compound; functional; interface dipole [eV]
Ta2C(0001)/Ge(100) interface; ML-r2SCAN+rVV10; 0.6
CaMg2N2(10-11)/Ag2O(100) interface; ML-r2SCAN+rVV10; -1.5
trigonal Si3N4(10-10)/BAs(110) interface; ML-r2SCAN+rVV10; 0.0
InS(101)/Be2C(111) interface; ML-r2SCAN+rVV10; 0.9
Im-3m Ra(100) on P2/c InNbO4(010); ML-r2SCAN+rVV10; -1.6
InGa3N4(010) [wurtzite (11-20)]/Ca3PN(110) interface; ML-r2SCAN+rVV10; 2.4
P-6m2 MoP(10-10) on Fm-3m LaP(100), fit 2; ML-r2SCAN+rVV10; 1.9
LaZn(110)/GaSb(100) interface, coincidence cell 2; ML-r2SCAN+rVV10; -1.2